Q: What does ML-r2SCAN+rVV10 with HSE06 band edges give for Fm-3m Co2MnGa(100) on R-3c Ga2O3(01-12) (remark: this method failed a lab check)?
A: The barrier height Φ_Bn is 1.17 eV.

Q: What does ML-DFT (r2SCAN) give for MgAu2O4 (P21/c)?
A: The bulk modulus K is 107 GPa.

Q: What does ML-r2SCAN+rVV10 with HSE06 band edges give for MgPSe₃(0001) on MgGeN₂(100), lattice match 3?
A: The band offset VBM(MgPSe₃) − VBM(MgGeN₂) is -0.05 eV.

Task: estimate the ML-DFT (r2SCAN) result for MgZn3O4 (I-42m).
Answer: formation energy -1.93 eV/atom

Q: What does ML-DFT (r2SCAN) give for P₂Pd₃SiTh₂ (Immm, #71)?
A: The predicted band gap is 0.00 eV.

Task: estimate the ML-DFT (r2SCAN) result for NiYCu metallic glass (atomic ratio Ni:Y:Cu = 67:22:11) (remark: a learned potential made the glass).
Answer: formation energy relative to the pure elements -0.17 eV/atom

Task: estimate the ML-HSE06 with spin–orbit coupling result for Ga₀.₈₁₂₅Al₀.₁₈₇₅Sb/GaSb₀.₉₃₇₅As₀.₀₆₂₅ on InAs(001) (remark: this method failed a lab check).
Answer: band offset VBM(Al₀.₁₈₇₅Ga₀.₈₁₂₅Sb) − VBM(GaAs₀.₀₆₂₅Sb₀.₉₃₇₅) -0.05 eV

Q: What does ML-DFT (PBEsol) give for Ca₃InMg₂ (P4/mmm, #123)?
A: The formation energy is -0.23 eV/atom.

Task: estimate the ML-r2SCAN+rVV10 result for Al₂CdCl₁₄LiRb₅ (R-3, #148).
Answer: hole effective mass m_h* 4.4 m_0

Task: estimate the ML-r2SCAN on a learned potential's paths result for vacancy-mediated Sc self-diffusion in GaP₂Sc (I-42d, #122) (ion charge: 3, path: the easiest).
Answer: activation barrier for hopping 0.95 eV

Q: What does ML-DFT (r2SCAN) give for HfNbO4 (I41md)?
A: The plasma energy is 1.36 eV.

Q: What does ML-DFT (r2SCAN) give for Cr and Rh on each other's sites in Sc2CrRh3 (P63/mmc) (charge: 0)?
A: The formation energy of a pair of neighbouring anti-site defects is 0.64 eV.

Task: estimate the ML-DFT (r2SCAN) result for Fe₄MnTe₄ (P4mm, #99).
Answer: plasma energy 1.28 eV

Task: estimate the ML-DFT (r2SCAN) result for an isolated Al solute atom in Ag (P6₃/mmc, #194).
Answer: heat of solution with respect to the pure elemental solute -0.16 eV

Task: estimate the ML-DFT (r2SCAN) result for PRh₆Sc₂ (I-43m, #217).
Answer: bulk modulus K 200 GPa

Task: estimate the ML-DFT (r2SCAN) result for Ga2S3 (Cc).
Answer: r2SCAN high-frequency relative permittivity 5.48